# Machine-learning estimates for possibly hypothetical materials (not calculations)

1. AlICl6 [P21], Mn on Al's site: ML-DD-RSH-CAM (remark: further charges may be stable) acceptor ionization energy (0/−1) 2.1 eV